Q: What does ML-DFT (r2SCAN) give for intermetallic Mg23Zn36Ir7Au(120) [Amm2, no. 38]?
A: The electron work function is 3.91 eV.